Machine-learning estimates, not calculations

Formula  Symmetry  System  Theory  Remark  Result
wurtzite ZnO  -  complex of a Fe_Zn substitution and strontium on the zinc site  ML-HSE06  -  binding energy for Fe_Zn(+2) + Sr_Zn(0) → Fe_Zn–Sr_Zn(+2) 0.13 eV
cubic BN  -  lanthanum on the boron site paired with silicon in place of one boron atom  ML-HSE06  shallow levels aren't counted  transition level above valence band (+1/-1) 5.26 eV
bulk 2H-WS2  -  Si on the W sublattice next to substitutional Zr on the W site  ML-estimated HSE06  -  defect-pair binding energy for Si_W(-1) + Zr_W(-2) → Si_W–Zr_W(-3) -0.67 eV
cubic GaP  -  V_P vacancy next to a F interstitial  ML-HSE06  -  charge-conserving binding energy for v_P(+1) + F_i(+1) → v_P–F_i(+2) 1.91 eV
diamond cubic Si  -  B substituting for Si with the Mg-on-Si substitution as its nearest neighbour  ML-HSE06  shallow levels aren't counted  0/-1 level relative to the VBM 0.37 eV
hexagonal La2O3  P-3m1  As at a La site next to In on the La site  ML-HSE06  shallow levels aren't counted  -4/-6 thermodynamic level (from VBM) 5.01 eV
molybdenite (MoS2)  P63/mmc  Hf atom occupying a Mo site beside Cl substituting for S  ML-HSE06  shallow levels aren't counted  transition level above valence band (0/-1) 0.16 eV
alpha-GaN  -  N at an interstitial site with the Cu_Ga substitutional defect as its nearest neighbour  estimated HSE06  -  stabilization energy of the pair in Cu_Ga(-1) + N_i(+1) → Cu_Ga–N_i(0) 1.9 eV
orthorhombic Si2N2O  -  interstitial Ru atom in charge state +1  surrogate r2SCAN  -  energy barrier for diffusion (excluding formation) 0.64 eV
crystalline InGaZnO4, with Ga and Zn ordered in rows  -  Ag_Zn-P_In pair  estimated HSE06  shallow levels aren't counted  transition level above valence band (+2/+1) 0.52 eV
zinc-blende GaAs  -  single As atom replacing Ga immediately neighbouring the Mo_Ga substitutional defect  ML-predicted HSE06  -  neutral binding energy 0.34 eV
rutile SnO2  -  In atom occupying a Sn site beside Cu replacing a Sn atom  surrogate HSE06  shallow levels aren't counted  -3/-4 thermodynamic level (from VBM) 2.79 eV